Predictions of a model fitted to DFT for possibly hypothetical materials (not calculations):

ScTiNb4Fe12W10 [Immm, No. 71]
functional: ML-r2SCAN
fraction of incident sunlight absorbed by an opaque specimen: 38.6 %

Ag2CaZn9 [R-3m, No. 166]
functional: ML-r2SCAN
fraction of incident sunlight absorbed by an opaque specimen: 32.4 %

SmPd2Pt2 [I4/mmm, No. 139]
functional: ML-r2SCAN
fraction of incident sunlight absorbed by an opaque specimen: 39.9 %

Y3Pt4Zn2 [I4_1md, No. 109]
functional: ML-r2SCAN
fraction of incident sunlight absorbed by an opaque specimen: 41.4 %

Ni3Mn9Ge [P6_3/mmc, No. 194]
functional: ML-r2SCAN
fraction of incident sunlight absorbed by an opaque specimen: 42.6 %

BaCo11 [I4_1/amd, No. 141]
functional: ML-r2SCAN
fraction of incident sunlight absorbed by an opaque specimen: 34.3 %

AlSnTe2 [P4/mmm, No. 123]
functional: ML-r²SCAN+rVV10
fraction of incident sunlight absorbed by an opaque specimen: 41.7 %

Nb2Rh5 [C2/c, No. 15]
functional: ML-r2SCAN
fraction of incident sunlight absorbed by an opaque specimen: 35.4 %